Estimates for ideal, clean interfaces

NiSb<sub>2</sub>(010) on ScPtSb(110) by ML-r²SCAN+rVV10 (remark: this method failed a lab check: work of separation) -> work of separation W<sub>sep</sub> 1.42 J/m^2
I4/mmm SrGa4(101) on Fm-3m CsH(100) by ML-r²SCAN+rVV10 (remark: this method failed a lab check: work of separation) -> work of separation W<sub>sep</sub> 0.81 J/m^2
Ru(10-11) on rhombohedral Ga<sub>2</sub>O<sub>3</sub>(01-12) by ML-r²SCAN+rVV10 (remark: this method failed a lab check: work of separation) -> work of separation W<sub>sep</sub> 2.2 J/m^2
Nb(110) on MoN(0001) by ML-r²SCAN+rVV10 (remark: this method has passed no lab check, and failed one on pairs that react) -> work of separation W<sub>sep</sub> 4.98 J/m^2
TlBiS<sub>2</sub>(0001) on CaAgAs(10-10) by ML-r²SCAN+rVV10 -> work of separation W<sub>sep</sub> 1.06 J/m^2
LuIr<sub>2</sub>(100) on SnO(001) by ML-r²SCAN+rVV10 (remark: this method failed a lab check: work of separation) -> work of separation W<sub>sep</sub> 1.85 J/m^2
C2/m Pt3Si(110) on I4/mcm Nb5Si3(101) by ML-r²SCAN+rVV10 -> work of separation W<sub>sep</sub> 4.4 J/m^2
CoPt(100) on ScTaO<sub>4</sub>(110) by ML-r²SCAN+rVV10 (remark: this method failed a lab check: work of separation) -> work of separation W<sub>sep</sub> 1.6 J/m^2